Throughout this document, values are a machine-learned model's estimates of what the named functional would produce, not calculations or measurements. Some random noise has been added.

This section concerns a vacant site bordered by one In and two Te in substitutional positions in Si (remark: all defects neutral), whose overall binding energy in estimated HSE06 is 7.6 eV.
The defect-defect binding energy obtained with estimated HSE06 for bulk 2H-WSe2 with one Te atom in place of a host Se atom sitting right next to the Co interstitial (remark: all defects neutral) is 0.3 eV.
For the Cr3Si (A15)/SiGe(110) interface with an interstitial Hf atom (remark: an idealized interface), we find the estimated r2SCAN segregation energy per dopant atom to be about -3.5 eV.
For TiN(001) in contact with Fe2P-type Pd2Si(11-21) across an interface containing B at 1/2 monolayer coverage (remark: not checked against measurements), we find the estimated r2SCAN work of separation to be 1.6 J/m2.
At the estimated HSE06 level, the pair binding energy (neutral charge states, negative if unbound) for a single B atom replacing W next to an extra Ag atom on the monolayer in monolayer WSe2 is about 2.0 eV.
For SiGe with an extra Ru atom between lattice sites sitting right next to In occupying one Ge site (remark: all defects neutral), we find the estimated HSE06 defect-defect binding energy to be 1.0 eV.
Our estimated HSE06 estimate of the complex binding energy (sum of the two neutral formation energies minus that of the neutral pair) for an interstitial W atom trapped at a single Ge vacancy in SiGe is 2.9 eV.
For the Y2In/SiGe(001) heterointerface hosting Mg on the Si sublattice (remark: an idealized interface), we find the estimated r2SCAN best-site segregation energy to be -2.6 eV.
The value we adopt for the estimated HSE06 trapping energy (energy released when the neutral cluster binds one more neutral interstitial) of the dopant-decorated vacancy S3V in silicon after capturing the Ru interstitial is 1.7 eV.
For reference, the estimated HSE06 neutral binding energy (referenced to the two isolated neutral defects, positive if pairing is favoured) for a complex of Bi on the N sublattice and Ti at a site normally held by Si at nearest-neighbour separation in Si3N4 is about 1.26 eV.
Next is an interstitial O atom at the junction of Cu2As and Si(001) (remark: an idealized interface), where estimated r2SCAN puts the solute segregation energy (energy with the dopant at its preferred interface site less that with it in the semiconductor) at -0.35 eV.
According to estimated r2SCAN, the segregation energy (energy change on moving the dopant from inside the semiconductor to its most stable interface site) for one N atom in an interstitial position at the plane of contact between Lu5Si3 and Ge(001) (remark: an idealized interface) equals about -3.50 eV.
Here the neutral-state binding energy for a defect pair in fluorite CeO2 with interstitial B next to an extra B atom between lattice sites is given by estimated HSE06 as about 0.47 eV.
In estimated HSE06, the binding energy associated with Hf at a site normally held by Ge with C substituting for Ge as its nearest neighbour in SiGe, ordered as zinc blende (the real alloy is random) (remark: all defects neutral) is about 0.6 eV.
In the case of the first-neighbour pair formed by one Nb atom in an interstitial position and the vanadium interstitial in silicon, the binding energy (drop in energy from two distant neutral defects to one neutral pair) from estimated HSE06 is about 0.9 eV.
When Ag(111)/sinoite-type Si2N2O(010) with F at a coverage of 1/2 ML between film and substrate (remark: this method failed its lab check) is treated with estimated r2SCAN+rVV10, the relaxed work of separation (impurity left on the energetically preferred surface) is 1.0 J/m2.
In estimated r2SCAN, the best-site segregation energy (interface minus semiconductor interior) associated with an extra Al atom between lattice sites at an interface site in the Ti3Au/Ge(110) stack (remark: an idealized interface) is -2.7 eV.
